amorphous Si93Sr7 oxynitride with 31% N
functional: ML-hybrid DFT (HSE06)
remark: a learned potential made the glass
predicted gap with tail states: 4.47 eV

SiO2-SrO-MgO-La2O3 glass (molar ratio 60.5:26.7:10.3:2.6)
functional: ML-DFT (r2SCAN)
remark: a learned potential made the glass
predicted gap with tail states: 4.39 eV